Estimated by a model fitted to DFT

surrogate HSE06 hybrid DFT run on m-ZrO2, nitrogen dopant on an oxygen site neighboring a sodium dopant on a zirconium site finished: pairing energy (positive if bound) for neutral defects = 4.74 eV
estimated HSE06 hybrid DFT run on α-quartz SiO2 (space group P3221), phosphorus dopant on a silicon site neighboring a sulfur dopant on an oxygen site finished: pairing energy (positive if bound) for P_Si[1+] + S_O[1+] -> (P_Si-S_O)[2+] = -1.28 eV
ML-HSE06 hybrid DFT run on 4H-SiC, bismuth dopant on a carbon site neighboring a silicon-on-carbon antisite finished: pairing energy (positive if bound) for Bi_C[2+] + Si_C[1+] -> (Bi_C-Si_C)[3+] = 0.05 eV
estimated HSE06 hybrid DFT run on Ga1 N1, hafnium dopant on a gallium site neighboring hydrogen in an interstitial position finished: pairing energy (positive if bound) for neutral defects = 1.92 eV
surrogate HSE06 hybrid DFT run on α-Al2O3 (space group R-3c), carbon dopant on an oxygen site neighboring an aluminum vacancy finished: pairing energy (positive if bound) for C_O[2+] + V_Al[3−] -> (C_O-V_Al)[1−] = 4.04 eV
ML-HSE06 hybrid DFT run on HfO2 (space group Pca21), Mn on Hf's site next to Mn on Hf's site finished: pairing energy (positive if bound) for neutral defects = 0.34 eV
ML-predicted HSE06 hybrid DFT run on h-BN, rhenium dopant on a boron site neighboring a rhenium dopant on a boron site finished: pairing energy (positive if bound) for Re_B[0] + Re_B[0] -> (Re_B-Re_B)[0] = 1.95 eV
estimated HSE06 hybrid DFT run on beta-Ga2O3, calcium dopant on a gallium site neighboring a gallium vacancy finished: pairing energy (positive if bound) for neutral defects = 1.84 eV